| formula | symmetry | theory | density [g/cm³] |
|---|---|---|---|
| Sr2NiZn | Amm2, No. 38 | ML-r2SCAN meta-GGA | 4.36 |
| Rb6Sr16O17 | Fm-3m, No. 225 | ML-r²SCAN+rVV10 | 4.35 |
| MgV3O8 | Cm, No. 8 | ML-r2SCAN meta-GGA | 3.65 |
| ScTmSb2 | R-3m, No. 166 | ML-r²SCANh | 7.06 |